{"formula": "Zr2CoAg", "sg": "Pmn21, #31", "xc": "ML-DFT-r2SCAN", "resistivity times mean free path along worst axis [×10⁻¹⁶ Ω m²]": 39.3}
{"formula": "Mg3CuSi3Ni2Sn6", "sg": "P4/m, #83", "xc": "ML-DFT-r2SCAN", "resistivity times mean free path along worst axis [×10⁻¹⁶ Ω m²]": 24.3}
{"formula": "Sc5SeTe5", "sg": "C2/m", "xc": "ML-DFT-r2SCAN", "resistivity times mean free path along worst axis [×10⁻¹⁶ Ω m²]": 32.5}
{"formula": "ordered In2.5Ga0.5Rh2", "sg": "P4/mmm, #123", "xc": "ML-DFT-r2SCAN", "resistivity times mean free path along worst axis [×10⁻¹⁶ Ω m²]": 21.0}
{"formula": "ZrTa3Mn8", "sg": "Cm, #8", "xc": "ML-DFT-r2SCAN", "resistivity times mean free path along worst axis [×10⁻¹⁶ Ω m²]": 34.6}
{"formula": "Sr3Rh2Al4", "sg": "C2/m, #12", "xc": "ML-DFT-r2SCAN", "resistivity times mean free path along worst axis [×10⁻¹⁶ Ω m²]": 47.6}
{"formula": "TiCoAl", "sg": "Cmcm, #63", "xc": "ML-DFT-r2SCAN", "resistivity times mean free path along worst axis [×10⁻¹⁶ Ω m²]": 27.7}
{"formula": "Mn5AlV3Rh3", "sg": "Pmn21", "xc": "ML-DFT-r2SCAN", "resistivity times mean free path along worst axis [×10⁻¹⁶ Ω m²]": 30.9}
{"formula": "MgAlCoAgIr", "sg": "P-42m, #111", "xc": "ML-DFT-r2SCAN", "resistivity times mean free path along worst axis [×10⁻¹⁶ Ω m²]": 20.6}
{"formula": "Cu23Ni5F40", "sg": "C2/m, #12", "xc": "ML-r²SCAN+U", "resistivity times mean free path along worst axis [×10⁻¹⁶ Ω m²]": 391}
{"formula": "ordered MoGe0.5Si1.5", "sg": "P4/nmm, #129", "xc": "ML-DFT-r2SCAN", "resistivity times mean free path along worst axis [×10⁻¹⁶ Ω m²]": 72}
{"formula": "MnRuAl", "sg": "P-62m", "xc": "ML-DFT-r2SCAN", "resistivity times mean free path along worst axis [×10⁻¹⁶ Ω m²]": 27.4}
{"formula": "Y2Rh4ZnAl3", "sg": "C2/m, #12", "xc": "ML-DFT-r2SCAN", "resistivity times mean free path along worst axis [×10⁻¹⁶ Ω m²]": 24.9}
{"formula": "HfZrFe4Ge4", "sg": "I4/mmm, #139", "xc": "ML-DFT-r2SCAN", "resistivity times mean free path along worst axis [×10⁻¹⁶ Ω m²]": 29.3}
{"formula": "Pt8Zn3P2", "sg": "Cmmm, #65", "xc": "ML-DFT-r2SCAN", "resistivity times mean free path along worst axis [×10⁻¹⁶ Ω m²]": 24.5}
{"formula": "Zr2PdSn2", "sg": "P63/mmc, #194", "xc": "ML-DFT-r2SCAN", "resistivity times mean free path along worst axis [×10⁻¹⁶ Ω m²]": 32.7}
{"formula": "Zr3Cu3Al", "sg": "C2/m, #12", "xc": "ML-DFT-r2SCAN", "resistivity times mean free path along worst axis [×10⁻¹⁶ Ω m²]": 26.5}
{"formula": "Nb12FeCo3N4", "sg": "Cmcm", "xc": "ML-DFT-r2SCAN", "resistivity times mean free path along worst axis [×10⁻¹⁶ Ω m²]": 36.5}
{"formula": "GeNb2O5", "sg": "Pmmm, #47", "xc": "ML-DFT-r2SCAN", "resistivity times mean free path along worst axis [×10⁻¹⁶ Ω m²]": 199}
{"formula": "Ba2Pd4Sn3Ge", "sg": "P-4m2", "xc": "ML-DFT-r2SCAN", "resistivity times mean free path along worst axis [×10⁻¹⁶ Ω m²]": 44.0}
{"formula": "Na3NiRu2O9", "sg": "P-3m1", "xc": "ML-r²SCAN+U", "resistivity times mean free path along worst axis [×10⁻¹⁶ Ω m²]": 58}
{"formula": "Cr3Ga2GeBi2Ir", "sg": "Cc, #9", "xc": "ML-DFT-r2SCAN", "resistivity times mean free path along worst axis [×10⁻¹⁶ Ω m²]": 66}
{"formula": "Ta6Mo5Sb", "sg": "Immm, #71", "xc": "ML-DFT-r2SCAN", "resistivity times mean free path along worst axis [×10⁻¹⁶ Ω m²]": 20.9}
{"formula": "Au5Ga2Sn2", "sg": "P-1, #2", "xc": "ML-DFT-r2SCAN", "resistivity times mean free path along worst axis [×10⁻¹⁶ Ω m²]": 17.8}
{"formula": "Ti3HfPd2Al3", "sg": "P-62m, #189", "xc": "ML-DFT-r2SCAN", "resistivity times mean free path along worst axis [×10⁻¹⁶ Ω m²]": 42.8}
{"formula": "Y6AsS5", "sg": "C2/m, #12", "xc": "ML-r²SCAN+rVV10", "resistivity times mean free path along worst axis [×10⁻¹⁶ Ω m²]": 15.7}
{"formula": "Zn3CuSi12", "sg": "R-3, #148", "xc": "ML-r²SCAN+rVV10", "resistivity times mean free path along worst axis [×10⁻¹⁶ Ω m²]": 55}
{"formula": "CaAl3ZnCu2", "sg": "Cmme, #67", "xc": "ML-DFT-r2SCAN", "resistivity times mean free path along worst axis [×10⁻¹⁶ Ω m²]": 24.1}
{"formula": "Ba4La12Ag3Au", "sg": "Cmce, #64", "xc": "ML-r²SCAN+rVV10", "resistivity times mean free path along worst axis [×10⁻¹⁶ Ω m²]": 53}
{"formula": "Ti2AuBe2", "sg": "P4/mbm", "xc": "ML-DFT-r2SCAN", "resistivity times mean free path along worst axis [×10⁻¹⁶ Ω m²]": 33.1}
{"formula": "Hf2TaGa4Cu2", "sg": "R32, #155", "xc": "ML-DFT-r2SCAN", "resistivity times mean free path along worst axis [×10⁻¹⁶ Ω m²]": 26.3}
{"formula": "TiNb2Mn3", "sg": "P4/mmm, #123", "xc": "ML-DFT-r2SCAN", "resistivity times mean free path along worst axis [×10⁻¹⁶ Ω m²]": 11.6}